Estimates from a network trained on simulations (not first-principles results)

Formula & Space group & Theory & Bulk modulus divided by modulus of rigidity \\
\hline
Ge$_6$P$_4$Y & I$\bar{4}$2m, No. 121 & ML-DFT-r2SCAN & 2.37 \\